crystal; symmetry; functional; cohesive energy with spin-orbit coupling [eV/atom]
W3Zn4; I4/mmm, no. 139; ML-r2SCAN meta-GGA; 4.0